Machine-learning estimates, not calculations

crystal, method, remark, work of separation [J/m²]
Rh2P(111)/Ti3InN(111), ML-r²SCAN+rVV10, -, 3.69
WSe2(0001)/CdCl2(0001), ML-r²SCAN+rVV10, -, 0.23
BeO(0001)A/Ba2PCl(01-12), ML-r²SCAN+rVV10, -, 0.69
Ni3B(010)/CuPN2(100), ML-r²SCAN+rVV10, this method failed a lab check: work of separation, 3.83
Sr3P2O8(0001)/Ba4Sb2O(101), ML-r²SCAN+rVV10, -, 0.86
Ba(110)/CaCO3(10−14) (calcite type), ML-r²SCAN+rVV10, this method failed a lab check: a work of adhesion's change between two substrates, 0.54
P-3m1 Sb2Te(0001) on I-42m Ag2ZnSnS4(001), ML-r²SCAN+rVV10, this method failed a lab check: work of separation, 0.46
I4/mcm Fe2B(001) on Pm-3n Mo3Ge(100), ML-r²SCAN+rVV10, -, 4.73
KCl(100)/Mg2Si(110), ML-r²SCAN+rVV10, -, 0.44
ZrSiSe(001)/Ba2ZrS4(001), ML-r²SCAN+rVV10, this method failed a lab check: work of separation, 0.41
Mo3Te4(10-11)/CaO2(001), ML-r²SCAN+rVV10, this method failed a lab check: work of separation, 0.33
CuAu3(100)/PtSn(10-10), ML-r²SCAN+rVV10, -, 2.09
NbGa3(001)/Cu2HgSiS4(010), ML-r²SCAN+rVV10, this method failed a lab check: work of separation, 1.23
Pm-3m YbIn(110) on Fm-3m ScN(100), ML-r²SCAN+rVV10, this method failed a lab check: work of separation, 1.39
Cu(111)/GeO2(101) (rutile structure), ML-r²SCAN+rVV10, this method failed a lab check: a work of adhesion's change between two substrates, 1.59
Mo2C(010)/CdGeAs2(110), ML-r²SCAN+rVV10, this method failed a lab check: work of separation, 2.47